Compound  Functional  Remark  Work of separation [J/m²]
two-layer Pt2SbTe2  ML-r2SCAN+rVV10  this method failed a lab check  0.559
bilayer TaOsTe4  ML-r2SCAN+rVV10  this method failed a lab check  0.364
bilayer V2Se  ML-r2SCAN+rVV10  this method failed a lab check  0.489
bilayer Zr5Sb2S4  ML-r2SCAN+rVV10  this method failed a lab check  0.398